BeSe(110) covered by BaSe(100) by ML-r2SCAN+rVV10 (remark: this method failed a lab check) -> interface separation energy 0.27 J/m^2
LuNbO4(010) covered by Pt(100) by ML-r2SCAN+rVV10 (remark: this method failed a lab check) -> interface separation energy 1.00 J/m^2